CsRb2Mg3Sb2 (space group R-3m); ML-r2SCAN+rVV10; energy of formation -0.41 eV per atom
PbHf0.75Ge0.25O3/KTa0.75Nb0.25O3 grown on SrZrO3(001); an ML model of a dielectric-dependent hybrid + spin-orbit coupling (remark: this method failed a lab check); hole barrier from the first layer into the second 0.60 eV
InGe3Rh3S6 (10-14) surface (space group R3m); ML-DFT (r2SCAN); ionization potential 4.97 eV
Tm2Cu(SeO4)2(PdO3)2 (space group P-1), at 300 K; ML-DFT (r2SCAN); isotopically pure lattice thermal conductivity 3.4 W/(m K)
Y3Rh4Ge13 (110) surface (space group Pm-3n); ML-DFT (r2SCAN); work function 4.10 eV
Pn-3m Cu2O(111) on P4mm BaTiO3(100); ML-r2SCAN+rVV10 with HSE06 band edges; valence offset (film less substrate) 2.01 eV
amorphous Ge33Sb11S26Se30; ML-r2SCAN+rVV10 (remark: a learned potential made the glass); formation energy -0.17 eV/atom
tetragonal SnF4 (001)/cubic GaAs (110) heterojunction; ML-r2SCAN+rVV10 with HSE06 band edges; valence offset (film less substrate) -5.44 eV